Machine-learning estimates, not calculations

- film of Fm-3m Ir (110) on Im-3m Cs (110): ML-r2SCAN+rVV10 interface separation energy 1.4 J/m2
- Pm-3m HfIr3(111) on P-4m2 Ga2AsP(100) [zincblende (110)]: ML-r2SCAN+rVV10 (remark: this method failed a lab check: work of separation) interface separation energy 2.9 J/m2
- P6/mmm AlB2(0001) on R-3m KSmS2(0001): ML-r2SCAN+rVV10 (remark: this method failed a lab check: work of separation) interface separation energy 0.3 J/m2
- film of Cmcm ZrSi (001) on I4/mcm W2B (101): ML-r2SCAN+rVV10 interface separation energy 4.6 J/m2
- Y(0001) on SiO2(100) (rutile structure): ML-r2SCAN+rVV10 (remark: this method failed a lab check: a work of adhesion's change between two substrates) work of interfacial separation per unit area 1.8 J/m2
- film of Pm-3m FeRh (100) on I4/mcm Pt3Ge (211): ML-r2SCAN+rVV10 interface separation energy 4.2 J/m2
- film of Pm-3m YPd3 (110) on Pm-3m BaSnO3 (110): ML-r2SCAN+rVV10 (remark: this method failed a lab check: work of separation) interface separation energy 2.3 J/m2
- film of I-4 Ni3P (100) on Fm-3m NdSe (100): ML-r2SCAN+rVV10 interface separation energy 2.4 J/m2
- film of P-6m2 TaN (10-10) on P4/mbm Nb3B2 (100): ML-r2SCAN+rVV10 interface separation energy 3.2 J/m2
- film of P213 RhSi (100) on Fm-3m PtIn2 (110): ML-r2SCAN+rVV10 interface separation energy 2.1 J/m2
- film of P63/mmc NbSe2 (0001) on F-43m NiMnSb (111): ML-r2SCAN+rVV10 interface separation energy 1.7 J/m2
- film of P-6m2 TaN (10-10) on P63/mmc MoS2 (0001): ML-r2SCAN+rVV10 (remark: this method failed a lab check: work of separation) interface separation energy 0.5 J/m2
- Fm-3m Ag(110) on I-42m Cu2HgSiTe4(103): ML-r2SCAN+rVV10 (remark: this method failed a lab check: work of separation) interface separation energy 1.2 J/m2
- film of Pm-3m YAg (110) on I-42m Ag2BaGeS4 (100): ML-r2SCAN+rVV10 (remark: this method failed a lab check: work of separation) interface separation energy 1.7 J/m2
- film of Cmcm CrB (010) on Pnna GeAsSe (001): ML-r2SCAN+rVV10 (remark: this method failed a lab check: work of separation) interface separation energy 2.1 J/m2
- film of I4/mmm WSi2 (101) on P63mc ZnO (0001)A: ML-r2SCAN+rVV10 (remark: this method failed a lab check: work of separation) interface separation energy 2.2 J/m2